Machine-learning estimates, not calculations

ML-r2SCAN+rVV10 predicts that Fm-3m CoSi2(111) on P63/mmc V2AlC(0001) has a work of separation of 4.51 J/m².
ML-r2SCAN+rVV10 predicts that CuAu(110)/t-HfO₂(101) (remark: this method failed a lab check: work of separation) has a work of separation of 1.01 J/m².
ML-r2SCAN+rVV10 predicts that cubic La(111)/CaCN₂(01-12) (remark: this method failed a lab check: work of separation) has a work of separation of 0.85 J/m².
ML-r2SCAN+rVV10 gives Pm-3n W(111) on P6422 TaSi2(0001) a work of separation of 4.98 J/m².
ML-r2SCAN+rVV10 predicts that rock-salt NbN(100)/ZrSe₃(101) (remark: this method failed a lab check: work of separation) has a work of separation of 1.16 J/m².
ML-r2SCAN+rVV10 predicts that a film of Ga(010) on Ta₂C(0001) (remark: this method has passed no lab check, and failed one on pairs that react) has a work of separation of 3.87 J/m².
ML-r2SCAN+rVV10 gives Fm-3m LaTe(100) on F-43m InSb(110) (remark: this method failed a lab check: work of separation) a work of separation of 0.94 J/m².
ML-r2SCAN+rVV10 predicts that Co₂MnGa(110)/ZrB₂(10-11) has a work of separation of 3.93 J/m².
ML-r2SCAN+rVV10 gives HfB₁₂(110)/YNi₂(110) a work of separation of 4.96 J/m².
ML-r2SCAN+rVV10 gives Pm-3n V3Sb(110) on Pm-3m NbIr3(111) a work of separation of 5.22 J/m².
ML-r2SCAN+rVV10 gives Cr₃C₂(001)/FeGa₃(001) (remark: this method failed a lab check: work of separation) a work of separation of 3.4 J/m².
ML-r2SCAN+rVV10 gives VB(010)/ZnSnAs₂(100) (remark: this method failed a lab check: work of separation) a work of separation of 3.16 J/m².
ML-r2SCAN+rVV10 gives NbPd₃(101)/Mo₅Si₃(100) a work of separation of 4.71 J/m².
ML-r2SCAN+rVV10 gives LaGa₂(10-11)/ScAl₃(110) a work of separation of 2.09 J/m².
ML-r2SCAN+rVV10 gives Pt₂Ge(10-10)/Ag₂O(110) (remark: this method failed a lab check: work of separation) a work of separation of 2.22 J/m².
ML-r2SCAN+rVV10 gives Gd₂BiO₂(101)/In(101) a work of separation of 0.7 J/m².